Output of a DFT surrogate for real and hypothetical materials:

We ran ML-evGW0 on Al8MgK7O16 in No. 166 and found that its estimated band gap is 1.4 eV.
When Cs2RbKW2O6 in No. 164 is calculated with ML-DFT-HSE06, the estimated band gap is 3.1 eV.
We ran ML-DFT-HSE06 on RuAl8Be8Ge7N24 in No. 2 and found that its estimated band gap is 2.7 eV.
We ran ML-DFT-HSE06 on Cd3GeI2 in Cmce and found that its estimated band gap is 1.5 eV.
When W7Rh4ZrBa4O32 in No. 19 is calculated with ML-DFT-HSE06, the estimated band gap is 2.6 eV.
We ran ML-DFT-HSE06 on WZrTeO8 in No. 62 and found that its estimated band gap is 4.3 eV.
We ran ML-DFT-HSE06 on SnAuAgCaS4 in No. 82 and found that its estimated band gap is 1.7 eV.
When AgCs2Sb in No. 63 is calculated with ML-G0W0 with spin-orbit coupling, the estimated band gap is 1.9 eV.